Estimates, from a fitted model

ML-estimated bulk modulus [GPa]:
K6In8Ti2Bi4O25 = 97
Nb0.75Ta0.25S2 = 56
Rb2Mg(CO3)2 = 49.8
InNi3O = 165
Na2MgP2TeO10 = 78
MgCsO2 = 57
ReRuRhCo = 300
Cs0.5K0.5Cu2F5 = 37.2
Hf0.6Zr0.4C0.96 = 233
Er2Ba4O7 = 89
cubic Ni2Sn (Fm-3m) = 153
Rb3SbF6 = 21.5
Mn3VS3Cl6 = 24.8
SrCa3F8 = 78
MgS0.1Se0.9 = 64
TlCoI3 = 16.6
GdMg2O2 = 111
Ag0.55Na0.45Cl = 32.1
ZnH6Br2O3 = 19.6
Ge0.21Cd0.79Te = 37.0
HgS0.52Se0.48 = 54
MnMg2 = 53
FeCS3 = 40.4
CsB = 11.4
Cu31Sn20 = 91
Re2SnMo6O14 = 166
Cs0.83Fe1.52Cr0.2Se2 = 22.9
Tb2Zr2O7 = 170
GdCeO3 = 137
Ho2MnAl2ZnAu2 = 102
CoPtO3 = 192
Fe(SbSe2)2 = 32.1